{"formula": "Mn2InTiTe5", "sg": "P3", "xc": "ML-r²SCAN+rVV10", "estimated band gap E_g [eV]": 0.00}
{"formula": "C9Li12BClO4", "sg": "P21", "xc": "ML-r²SCAN+rVV10", "estimated band gap E_g [eV]": 2.36}
{"formula": "Bi2FeCl5", "sg": "P2/m", "xc": "ML-r²SCAN+rVV10", "estimated band gap E_g [eV]": 0.55}
{"formula": "CuTaF8", "sg": "Immm", "xc": "ML-r²SCAN+rVV10", "estimated band gap E_g [eV]": 1.71}